Estimated by a model fitted to DFT

With ML-estimated HSE06, we obtain for As on Ge's site next to interstitial vanadium (V, which isn't a vacancy) in diamond-cubic Ge (Fd-3m) an E<sub>b</sub> for Fermi energy at the conduction band edge (isolated defects minus complex) of 0.44 eV.
With ML-HSE06, we obtain for the Mn interstitial as a nearest neighbour of Sc occupying one In site in crystalline InGaZnO4, with Ga and Zn ordered in rows (remark: shallow levels aren't counted) a +3/+2 ionization level above the VBM of 1.07 eV.
With estimated HSE06, we obtain for the As_B-B_N complex in h-BN (P63/mmc) a binding energy, neutral complex from neutral partners of 4.16 eV.
Calculations on the Mg_C-Li_i pair in diamond (C) with ML-HSE06 yield a binding energy for Mg_C(-2) + Li_i(+1) → Mg_C–Li_i(-1) of 4.25 eV.